Machine-learning estimates for real and hypothetical materials (not first-principles results):

| Compound | Space group | Theory | Transverse contraction ratio |
|---|---|---|---|
| Ir<sub>5</sub>In<sub>6</sub> | Immm | ML-DFT-r2SCAN | 0.321 |
| SrLaReSi | Amm2 | ML-DFT-r2SCAN | 0.270 |
| MnNi<sub>2</sub>Sn<sub>2</sub>Te<sub>6</sub>P | P-3m1 | ML-r2SCAN+rVV10 | 0.300 |
| Mg<sub>2</sub>Pd<sub>4</sub>Cu<sub>3</sub> | C2/m | ML-DFT-r2SCAN | 0.345 |
| V<sub>5</sub>W<sub>2</sub>Mo<sub>4</sub> | C2/m | ML-DFT-r2SCAN | 0.354 |
| Fe2CdGeSSe3 | Cm | ML-r2SCAN+rVV10 | 0.346 |
| V6RhGa | Pm-3 | ML-DFT-r2SCAN | 0.297 |
| GaSiGe<sub>3</sub>Te<sub>6</sub> | C2/m | ML-r2SCAN+rVV10 | 0.282 |
| Y<sub>2</sub>SiPt<sub>3</sub> | P6<sub>3</sub>/mmc | ML-DFT-r2SCAN | 0.311 |
| Zr<sub>4</sub>Fe<sub>3</sub>Ir | Pmmm | ML-DFT-r2SCAN | 0.323 |
| Tl2Ag2HgZn3As4Se12 | C2 | ML-DFT-r2SCAN | 0.312 |
| BaW<sub>2</sub>O<sub>2</sub> | P4<sub>2</sub>/mcm | ML-r2SCAN+rVV10 | 0.266 |
| Pd<sub>2</sub>PtGa<sub>3</sub> | P6<sub>3</sub>/mmc | ML-DFT-r2SCAN | 0.373 |
| PbMgAsO<sub>4</sub> | P-1 | ML-DFT-r2SCAN | 0.254 |
| Y<sub>5</sub>Al<sub>3</sub>V<sub>4</sub>Fe<sub>5</sub> | Pm | ML-DFT-r2SCAN | 0.260 |
| TiTa<sub>3</sub>B<sub>8</sub> | P6/mmm | ML-DFT-r2SCAN | 0.196 |
| Ca<sub>3</sub>CuS<sub>5</sub> | P6<sub>3</sub>/mcm | ML-r2SCAN+rVV10 | 0.320 |
| Ru4Al3B2 | P4/mmm | ML-DFT-r2SCAN | 0.275 |
| Hf<sub>2</sub>SnC | P6<sub>3</sub>/mmc | ML-DFT-r2SCAN | 0.235 |
| Mg4Mn3CuGe2O12 | P-4 | ML-r2SCAN+U | 0.325 |
| Rb<sub>3</sub>Lu(AsO<sub>4</sub>)<sub>2</sub> | P-3m1 | ML-DFT-r2SCAN | 0.255 |
| La<sub>2</sub>GeS<sub>5</sub> | Pbam | ML-DFT-r2SCAN | 0.291 |
| PrTi<sub>9</sub>Nb<sub>6</sub>P<sub>8</sub> | P1 | ML-DFT-r2SCAN | 0.276 |
| Mn<sub>2</sub>Ir<sub>3</sub>Au<sub>2</sub> | I4/mmm | ML-DFT-r2SCAN | 0.321 |
| BaAg2Au2 | I4/mmm | ML-DFT-r2SCAN | 0.385 |
| CaSrMnCu<sub>2</sub>As<sub>2</sub>O<sub>2</sub> | I4mm | ML-DFT-r2SCAN | 0.260 |
| SnBi2S6 | R3 | ML-r2SCAN+rVV10 | 0.305 |
| Nd3MgAlS7 | P63 | ML-DFT-r2SCAN | 0.270 |
| PtZr2Se6 | P-31m | ML-r2SCAN+rVV10 | 0.264 |
| Zr<sub>2</sub>V<sub>3</sub>Ru | R-3m | ML-DFT-r2SCAN | 0.358 |
| ZnNiPdF6 | P42nm | ML-r2SCAN+U | 0.374 |
| Ga8SnHg3Pt32 | Cm | ML-DFT-r2SCAN | 0.374 |